Predictions of a model fitted to DFT for real and hypothetical materials

We ran ML-r2SCAN meta-GGA on the ScNiPd₂(010) surface (Cmcm, #63) and found that its work function φ is 4.46 eV.
When one barium and one indium atom with their lattice sites swapped in Ba₃In₂Ge₃O₁₂ (Ia3̄d, #230) (charge: 0) is calculated with ML-r2SCAN meta-GGA, the energy required to interchange two atoms on nearby lattice sites is 3.06 eV.
When Al-terminated V₂AlC(0001) with a La(001) overlayer is calculated with ML-r²SCAN+rVV10 (remark: this method failed a lab check), the separation work is 2.27 J/m².
When a-ZrO₂ with a crystalline Ti₃HfN₄ metal gate is calculated with ML-r2SCAN meta-GGA (remark: a learned potential made the glass; this method failed a lab check), the EWF is 3.60 eV.
We ran ML-r²SCAN with HSE06 band edges on interstitial O in YbP5O14 (C2/c) (remark: further charges may be stable) and found that its (−/0) thermodynamic transition level above the valence band edge is 2.95 eV.
We ran ML-r²SCAN+U on Cu3RuO4 (P21/c) and found that its shear modulus μ is 35.2 GPa.
When the Cs₂GeP₂(110) surface (Ibam, #72) is calculated with ML-r2SCAN meta-GGA, the ionization potential (IP) is 1.93 eV.
We ran ML-r2SCAN meta-GGA on GaTa2Mo5 (I4/mmm) and found that its predicted electronic band gap is 0.00 eV.
We ran ML-r²SCAN and r²SCAN+rVV10 on TlPS3 (Cmc21) and found that its high-frequency dielectric constant ε∞ is 5.98.
When Al-site Mg in Al₂O₃ (R3̄c, #167) is calculated with ML-PBE0 (remark: further charges may be stable), the (−/0) thermodynamic transition level above the valence band edge is 1.24 eV.
We ran ML-r2SCAN meta-GGA on Ba₂Au₃Mg₂ (Cmcm, #63) and found that its intraband plasma frequency is 3.06 eV.
We ran ML-r²SCAN+rVV10 with HSE06 band edges on interstitial N in ZnPH₁₂C₁₂N₃O₁₀ (P4̄2₁m, #113) (remark: further charges may be stable) and found that its (0/+) thermodynamic transition level above the valence band edge is 1.21 eV.
We ran ML-r2SCAN meta-GGA on amorphous S94Sc6 oxynitride with 12% N (remark: a learned potential made the glass) and found that its predicted electronic band gap taking tail states into account is 3.41 eV.
We ran ML-r²SCAN with HSE06 band edges on the ZrSi/GaN(0001̄) contact (remark: this method failed a lab check) and found that its Schottky barrier to the conduction band is 0.42 eV.
When S-site N in Mg₂HgS₃ (Fdd2, #43) (growth conditions giving the lowest defect formation energy) is calculated with ML-r²SCAN with HSE06 band edges (remark: further charges may be stable), the energy of defect formation with the Fermi level at the gap centre is 3.56 eV.
When RbHoS₂(0001) [R3̄m] with a Cs₂TeCl₆(100) [Fm3̄m] overlayer is calculated with ML-r²SCAN+rVV10 (remark: this method failed a lab check), the ideal work of separation (W_sep) is 0.36 J/m².
We ran ML-r2SCAN meta-GGA on FeCo₂₁Ni₃Ge₁₀ (P3̄m1, #164) and found that its B0 is 198 GPa.
When a-Fe₀.₆₅Al₀.₁₂Si₀.₁₂In₀.₁₁ is calculated with ML-r2SCAN meta-GGA (remark: a learned potential made the glass; the modulus is about 15% above a fully relaxed glass's), the elastic modulus is 121 GPa.
When Ga₂AgBiO₆ (Fm3̄m, #225) is calculated with ML-r2SCAN meta-GGA, the B0 is 170 GPa.
When ScAlN₂(110) [Pmc2₁] [wurtzite (10-10)] with an Al(111) [Fm3̄m] overlayer is calculated with ML-r²SCAN+rVV10 (remark: this method failed a lab check), the ideal work of separation (W_sep) is 1.79 J/m².
When the SrIn₄Pt₂Au₄(001) surface (Cmmm, #65) is calculated with ML-r2SCAN meta-GGA, the work function φ is 3.89 eV.
When Se-site N in BaZn₄Se₅ (P4̄m2, #115) is calculated with ML-HSE06 hybrid DFT (remark: further charges may be stable), the (−/0) thermodynamic transition level above the valence band edge is 0.19 eV.
We ran ML-HSE06 hybrid DFT on Cu-site Cr in La₃CuSiSe₇ (P6₃, #173) (remark: further charges may be stable) and found that its (0/+) thermodynamic transition level above the valence band edge is 1.55 eV.
When CeLuHf2Ga2 (P3m1) is calculated with ML-r2SCAN meta-GGA, the bulk resistivity at room temperature is 69 uOhm cm.
When Se-site I in Sc₂Se₅ (Pbcn, #60) is calculated with ML-r²SCAN with HSE06 band edges (remark: further charges may be stable), the (0/+) thermodynamic transition level above the valence band edge is 0.90 eV.
We ran ML-r²SCAN+rVV10 on monolayer InSe on HfSiS and found that its unrelaxed interfacial cleavage energy is 0.30 J/m².
When Ce2Zr2Ta4WC4 (P4mm) is calculated with ML-r2SCAN meta-GGA, the bulk resistivity at room temperature is 37.3 uOhm cm.
We ran ML-r²SCAN+rVV10 on SrGa₃PtBr₆Cl₆ (C2/c, #15) and found that its hole effective mass is 17.1 m_e.
When AgCuS (Cmcm, #63) (evaluated at temperature T = 300 K) is calculated with ML-r²SCAN+rVV10, the isotopically pure lattice thermal conductivity is 1.35 W/mK.
We ran ML-RPBE on the Hf₃W(101) surface (P2₁/m, #11) and found that its ΔE_Cl (RPBE) is -2.44 eV.
When Ta₄CuC (P4/nmm, #129) is calculated with ML-DFT (PBEsol), the B0 is 232 GPa.
We ran ML-r²SCAN with HSE06 band edges on antisite N on the P sublattice in Sc₂P₃N₇ (P4̄2₁m, #113) (remark: further charges may be stable) and found that its (−/0) thermodynamic transition level above the valence band edge is 2.54 eV.